Within ML-r²SCAN+rVV10, amorphous Si86Al14 oxide (remark: a learned potential made the glass) is found to have a dens. of 2.27 g/cc. La$_{21.8}$Al$_{8.1}$Zr$_{7.7}$Te$_{5.1}$O$_{30.9}$N$_{26.4}$ glass was studied in ML-r²SCAN+rVV10 (remark: a learned potential made the glass), where its dens. equals 5.60 g/cc. Within ML-r²SCAN+rVV10, amorphous Ge45P8Sb8S39 (remark: a learned potential made the glass) is found to have a dens. of 3.98 g/cc. Within ML-r²SCAN+rVV10, amorphous Al45Mg30Hf25 oxide (remark: a learned potential made the glass) is found to have a dens. of 5.16 g/cc. Ti$_{26.1}$Ca$_{7.6}$Al$_{2.5}$O$_{63.7}$ glass was studied in ML-r²SCAN+rVV10 (remark: a learned potential made the glass), where its dens. equals 3.70 g/cc. Within ML-r2SCAN, non-crystalline FeAlSiB (atomic ratio Fe:Al:Si:B = 64:19:5:12) (remark: a learned potential made the glass) is found to have a dens. of 6.27 g/cc. Within ML-r2SCAN, amorphous Co66Mo17Y8Fe9 (remark: a learned potential made the glass) is found to have a dens. of 8.47 g/cc. Within ML-r²SCAN+rVV10, amorphous B37Si35Y28 oxide (remark: a learned potential made the glass) is found to have a dens. of 3.19 g/cc.